Output of a DFT surrogate for materials that may not exist (not simulated directly).

With ML-HSE, we obtain for Sr₃Gd₉Al₁₃Si₇O₄₄N₄ (space group #5) an estimated band gap of 4.24 eV.

Calculations on a neutral Sm vacancy in Sm2Mn4Fe16B2Sb11 (space group Pmc21) (Sm-rich) with ML-r²SCAN yield a defect formation enthalpy ΔHf of 2.93 eV.

Calculations on a-Nb₀.₈Si₀.₂O₁.₇₅N₀.₄₄/Si with ML-r2SCAN with hybrid band edges (remark: a learned potential made the glass; this method failed a lab check) yield a conduction band discontinuity (barrier for electrons) of 0.08 eV.

Calculations on PbSe(100) on CuInS₂(101) with ML-r2SCAN+rVV10 with HSE06 band edges yield a barrier height for holes going from PbSe to CuInS₂ of 0.52 eV.

Calculations on RbBa₂SbO₅ (space group #71) with ML-r2SCAN and HSE06 yield a total (electronic + ionic) dielectric constant of 16.2.

Calculations on SrNpVO₆ (space group #149) with ML-r²SCAN yield an effective mass (holes) of 7.3 m₀.

With ML-r2SCAN+U+rVV10, we obtain for GaPBr₈ (space group #57) an estimated band gap of 2.29 eV.

Calculations on a (101)-oriented TiCoAu surface (space group #62) with ML-r²SCAN yield a surface energy σ of 1.62 J/m².